A fitted model's guesses for real and hypothetical materials

ML-r²SCAN gives Eu5Ca3O12 (#189) an ωp of 0.55 eV.

ML-r²SCAN gives Mg4P6N12Te (#160) an estimated VBM–CBM gap of 4.74 eV.

ML-r²SCAN predicts that an amorphous SiO2/HfO2 stack with an oxide layer whose cations are 75% tin and 25% beryllium (remark: a learned potential made the glass; this method failed a lab check; the HfO2 is largely crystalline) has a threshold voltage shift of 0.003 V.

ML-HSE06+SOC predicts that In0.3125Al0.3125Ga0.375N/Al0.375Ga0.625N on GaN(10−10) (remark: this method failed a lab check) has an Ec(Al0.375Ga0.625N) - Ec(In0.3125Al0.3125Ga0.375N) of 0.81 eV.